These calculated values have been blurred a little, so none is exact

1. polar orthorhombic HfO2, Ta occupying one Hf site immediately neighbouring an interstitial H atom: approximate HSE06 (remark: some electrons of Ta_Hf–H_i(-5) may be the host's own; some electrons of Ta_Hf–H_i(-6) may be the host's own; Ta_Hf–H_i(-6) may not be converged) -5/-6 level relative to the VBM 5.81 eV